Rough figures, taken from calculations and perturbed at random

hexagonal La2O3, Sr_La-Y_La pair | approximate HSE06 | ε(0/-1) measured down from the conduction band edge: 4.55 eV
polar orthorhombic HfO2, scandium at a hafnium site beside a nitrogen atom occupying an oxygen site | approximate HSE06 | +3/+2 thermodynamic level below the CBM: 5.01 eV
quartz-type GeO2, interstitial H beside a missing Ge atom | approximate HSE06 (remark: v_Ge–H_i(-3) may not be converged; v_Ge–H_i can rearrange into a lower defect) | E_C − ε(-1/-3): 1.28 eV